formula; symmetry; functional; shear modulus [GPa]
Y3TaO7; Cmcm, orthorhombic; ML-DFT-r2SCAN; 94